Formula	Space group	Functional	Logarithmic volume derivative of the magnetic moment
As2FeB2	No. 65	ML-r²SCAN	1.12
Y8HfCr4S5	No. 115	ML-r²SCAN	0.74
MgTiV4CdO10	C2/c	ML-r2SCAN+U	0.23
Rh4GeCu3	No. 6	ML-r²SCAN	4.98
ZnMn2Te4	No. 227	ML-r2SCAN+rVV10	0.52
CeTiGe	No. 129	ML-r²SCAN	0.63
Lu3Cr2N6	P3m1	ML-r²SCAN	1.53
LaCo3Ni2	No. 2	ML-r²SCAN	0.79
Cs2Na3FeO4	No. 14	ML-r2SCAN+U	0.04
CuFe2(VO4)2(OH)2	No. 2	ML-r2SCAN+U	0.03
AgRu2Se3	No. 14	ML-r²SCAN	3.25
In7Cr9S24	No. 8	ML-r²SCAN	0.33
KCrP2O7	No. 5	ML-r²SCAN	0.09
Cr2TcSe4	No. 166	ML-r2SCAN+rVV10	0.40
Yb3Sc2Cr2Ru6	No. 38	ML-r²SCAN	1.79
NbCuPt2	No. 59	ML-r²SCAN	3.73
VAsSe3S	C2/m	ML-r2SCAN+rVV10	0.29
Nb2Mn3Pd	No. 194	ML-r²SCAN	1.39
CoAlCr4S8	No. 216	ML-r²SCAN	0.50
Ca8Ac3RuO16	I422	ML-r2SCAN+U	0.23
InVRh4Au2	No. 123	ML-r²SCAN	5.90
La3Fe2P2Sb3	I4/mmm	ML-r²SCAN	0.77
Y3CrAl3Ge2	No. 189	ML-r²SCAN	0.75
K3ReBrF6	No. 127	ML-r²SCAN	0.01